compound  space group  functional  DOS at the Fermi level [per eV per atom]
Ta5W2  R-3m  ML-r2SCAN+rVV10  0.92
La$_{2}$Al$_{4}$VAg$_{20}$  Amm2  ML-r2SCAN  0.384
BaPtBi  C2/m  ML-r2SCAN+rVV10  0.490
Sr$_{2}$PdZnN  P2$_{1}$/m  ML-r2SCAN  0.364